1. largely disordered Pd3Ti deposited on amorphous Al2O3: ML-DFT-r2SCAN (remark: a learned potential made the glass) unrelaxed work of separation 2.6 J/m2